| Formula | Space group | System | Functional | Remark | Result |
|---|---|---|---|---|---|
| In-Al-Sn-O glass (cation ratio In:Al:Sn = 59:25:16) | - | - | ML-r²SCAN+rVV10 | a learned potential made the glass | Young's modulus 118 GPa |
| Zr₃Pt₃In₂Al | Amm2 | - | ML-r2SCAN | - | plasma frequency 2.8 eV |
| LaGaO3/La0.5Bi0.5ScO3 on BiScO3(001) | - | - | an ML model of a dielectric-dependent hybrid with spin–orbit coupling | this method failed a lab check | hole barrier from the first layer into the second -0.7 eV |
| Re(0001) on top of KBr(001) | - | - | ML-r²SCAN+rVV10 with HSE06 band edges | - | electron barrier 2.2 eV |
| Cu(111) on top of HfSiO₄(101) | - | - | ML-r²SCAN+rVV10 with HSE06 band edges | - | electron barrier 3.8 eV |
| CsFrTeAs₃ | P2₁3 | - | ML-r²SCAN+rVV10 | - | shear modulus 4.7 GPa |
| CsNi₂SiO₃(PO₄) | R3̄ | (0001) surface | ML-r²SCAN+U+rVV10 | - | ionization potential 3.6 eV |
| tetragonal WSi₂(001) contact on tetragonal Ga₂AsP(100) [zincblende (110)] | - | - | ML-r²SCAN+rVV10 with HSE06 band edges | this method failed a lab check | electron barrier 1.1 eV |
| BaMnSnTeSe₃ | P1̄ | - | ML-r²SCAN+rVV10 | - | energy of formation -1.1 eV per atom |
| RbCsTeO₄ | Cm | - | ML-r²SCAN+rVV10 | - | mean electron mass 0.7 electron masses |
| Cu₆TaVSe₈ | Pnnm | Si at the vanadium position | ML-r²SCAN with HSE06 band edges | further charges may be stable | transition level above valence band (0/-1) 0.4 eV |
| Ag₈TeSe₆ | Pmn2₁ | - | ML-r²SCAN and r²SCAN+rVV10 | - | static permittivity 18 |
| Tl₄SiCS₆ | P1̄ | B at the C position | an ML model of the study of a defect (r²SCAN+rVV10, against HSE06's band edges, with one trapped carrier's self-interaction removed) | further charges may be stable | defect's formation energy in mid-gap, under the growth that favours it -0.2 eV |
| β-W(111) contact on rhombohedral RbTmO₂(0001) | - | - | ML-r²SCAN+rVV10 with HSE06 band edges | this method failed a lab check; 4f levels left out | electron barrier 4.4 eV |
| GaCo₂NiAgRh | P6̄2m | - | ML-r2SCAN | - | resistivity at 300 K 13 μΩ cm |
| Ge/AlAs₁₋ₓSbₓ (x = 0.5) heterojunction grown on Al₀.₉₃₇₅Ga₀.₀₆₂₅As(001) | - | - | ML-HSE06 with spin–orbit coupling | this method failed a lab check | hole barrier from the first layer into the second 0.5 eV |